Every entry in this file is a machine-learned estimate of what the listed functional would return, not a calculated or measured result. Some random noise has been added.

In this work, the relaxed separation work for Ir(111) in contact with β-YF3-type YF3(111) across an interface containing 1/3 ML of F (remark: not checked against measurements) at the ML-predicted r2SCAN level is about 0.87 J/m2.
The ML-predicted r2SCAN+rVV10 functional places the relaxed separation energy per unit area for CoSi2(110) (fluorite structure) covered first with 13.4 atoms of F per square nanometre and then with Bi(0001) (remark: this method has passed no lab check, and failed one on pairs that react) at 0.6 J/m².
Modelling Sb(0001) on LaOBr(001) (matlockite structure) with 2.2 atoms/nm² of Cr between them (remark: this method failed a lab check: a work of adhesion's change between two substrates) with ML-predicted r2SCAN+rVV10, one finds that the separation energy per unit area (after relaxation, impurity kept on the side that minimizes the energy) is 0.5 J/m2.
For the Au(001)-on-Hf-ended orthorhombic perovskite-type SrHfO3(101) interface carrying an amount of O equivalent to 1 ML (remark: not checked against measurements), we find the ML-predicted r2SCAN relaxed work of separation to be 0.9 J/m2.
We report the ML-predicted r2SCAN relaxed film-substrate work of separation for Re(0001) on Mo2C(111) (ζ-Fe2N structure) with 1.1e15 atoms/cm² of S between them (remark: not checked against measurements) as 1.58 J/m2.
